Rough figures, taken from calculations and perturbed at random.

Property: segregation energy normalized by the number of defects; system: the W Σ5(310) grain boundary with P at interstitial site 3; approximate DFT-r2SCAN value: about -3.62 eV.
For Si on Hf's site next to Zr on Hf's site in HfO2 (Pca21), approximate DFT-r2SCAN gives the (0/+1) donor level above the valence band as about 0.6 eV.
Applied to F on O's site next to F on O's site in wurtzite BeO (P63mc), approximate DFT-HSE06 gives the metastable (-1/0) acceptor level below the conduction band as about 1.0 eV.
The approximate HSE06+SOC CBM of the second layer relative to the first layer for the interface of InAlAs (18.75% In) with AlGaAs (81.25% Al) grown on GaP0.5Sb0.5(001) is about -0.21 eV.
The value we adopt for the approximate DFT-HSE06 association energy (positive if bound) for (Li_Zn–Li_i)^× from Li_Zn′ + Li_i^• of Li on Zn's site next to interstitial Li in wurtzite ZnO (P63mc) (remark: Li_Zn probably holds its hole too weakly here) is about 1.1 eV.
Using approximate DFT-r2SCAN, we find that the minimum computed energy of the pair at 5.39 Å relative to the pair at its shortest separation (total charge +2) for a pair made of chlorine substituting for sulfur and chlorine substituting for sulfur (Cl_S–Cl_S) in zinc-blende ZnS is about -0.02 eV.
Our approximate r2SCAN+rVV10 estimate of the ideal work of separation for the C15 PrMg2(110)/monoclinic CuAl(11-2) interface is 2.51 J m⁻².
The CBM of the top layer relative to the bottom layer obtained with approximate r2SCAN+rVV10 with HSE06 band edges for 1L-SnSb2Te4/1L-In2Se3-oct (remark: unreliable, as it has next to no gap) is 0.74 eV.
When a pair made of fluorine at an interstitial site and beryllium substituting for gallium (F_i–Be_Ga) in wurtzite GaN (P63mc) (remark: Be_Ga–F_i can rearrange into a lower defect) is treated with approximate DFT-r2SCAN, the (-2/-1) double acceptor level above the valence band is 1.78 eV.
For Na as an interstitial at the interface of Si0.75Ge0.25 on Si(001) (0.84×10¹⁴ per cm²) (remark: the alloy is an ordered stand-in), the approximate DFT-r2SCAN impurity segregation energy (interface minus bulk Si0.75Ge0.25) is 0.0 eV.
The value we adopt for the approximate DFT-HSE06 metastable (-3/-2) triple acceptor level above the valence band of Be on In's site next to a vacancy of In in zinc-blende InP (F-43m) (remark: Be_In–v_In can rearrange into a lower defect) is 1.48 eV.
We consider a Ni2In contact on O-terminated diamond(111) (remark: this method failed its lab check), for which the approximate r2SCAN with HSE06 band edges Schottky barrier Φn is 3.8 eV.
